Estimated by a model fitted to DFT

I4/mmm Hf3Te2(001) grown on I4/mmm MoSi2(101) / estimated r2SCAN+rVV10 / work of separation: 0.5 J/m²
P4/nmm InBi(001) on P212121 ZnO2H2(101) / estimated r2SCAN+rVV10 (remark: this method failed a lab check: work of separation) / work of separation: 0.4 J/m²
P63/mmc Zr(0001) grown on P-421c Pd4S(100) / estimated r2SCAN+rVV10 / work of separation: 4.7 J/m²
Pd(001) on Ni2Si(100) / estimated r2SCAN+rVV10 (remark: this method has passed no lab check, and failed one on pairs that react) / work of separation: 3.8 J/m²
P21/c Co2Al9(011) on P63/mmc Mo2GaC(0001) / estimated r2SCAN+rVV10 / work of separation: 4.3 J/m²
I4/mmm MoSi2(001) grown on P6222 NbSi2(10-10) / estimated r2SCAN+rVV10 / work of separation: 3.2 J/m²
Cmcm TlI(001) grown on P63mc BeO(10-10) / estimated r2SCAN+rVV10 / work of separation: 0.5 J/m²
R-3m PtCoO2(0001) grown on Pbcn Rh2O3(001) / estimated r2SCAN+rVV10 (remark: this method failed a lab check: work of separation) / work of separation: 4.1 J/m²
Pnma NiSi(111) on P-6m2 NbN(10-10) / estimated r2SCAN+rVV10 / work of separation: 2.5 J/m²
R-3m NaScO2(10-14) grown on F-43m InSb(110) / estimated r2SCAN+rVV10 / work of separation: 0.4 J/m²
Ce(111) on B-ended ScB2(11−21) (aluminium diboride structure) / estimated r2SCAN+rVV10 (remark: this method has passed no lab check, and failed one on pairs that react) / work of separation: 4 J/m²
P-6m2 MoP(10-11) on Pnma BaCO3(001) / estimated r2SCAN+rVV10 (remark: this method failed a lab check: work of separation) / work of separation: 0.6 J/m²
Pm-3m CoGa(110) grown on Im-3m Na(110) / estimated r2SCAN+rVV10 / work of separation: 1.4 J/m²
Pm-3m ErMg(100) on Pm-3m SrTl(110) / estimated r2SCAN+rVV10 / work of separation: 1.6 J/m²
P63/mmc Mg(10-11) grown on Pnma YCuS2(100) / estimated r2SCAN+rVV10 (remark: this method failed a lab check: work of separation) / work of separation: 0.8 J/m²
Ba(110) on SrO(110) / estimated r2SCAN+rVV10 (remark: this method failed a lab check: a work of adhesion's change between two substrates) / work of separation: 1.1 J/m²